Machine-learning estimates, not calculations

ML-HSE06 run on silicon, nearest-neighbor pair of an extra, interstitial nickel atom and an extra, interstitial hydrogen atom finished: binding energy with the Fermi level at the valence band's top = 0.26 eV
ML-HSE06 run on 2H-AlN, Ca on Al's site next to Sb on Al's site finished: binding energy, neutral complex from neutral partners = 3.21 eV